Estimated by a model fitted to DFT

Compound  Theory  Remark  Work of separation per unit area [J/m^2]
TiSi<sub>2</sub>(010) (Cmcm) on top of Ta<sub>3</sub>B<sub>2</sub>(111) (P4/mbm)  ML-estimated r2SCAN+rVV10  -  4.3
Fd-3m Bi2Sn2O7(110) on I-42d CuGaS2(110)  ML-estimated r2SCAN+rVV10  -  0.7
Fm-3m Au(110) on P63/mmc Ti3Al(20-21)  ML-estimated r2SCAN+rVV10  -  3.8
NiSi<sub>2</sub>(110) (Fm-3m) on top of MgH<sub>2</sub>(110) (P4<sub>2</sub>/mnm)  ML-estimated r2SCAN+rVV10  this method failed a lab check: work of separation  0.8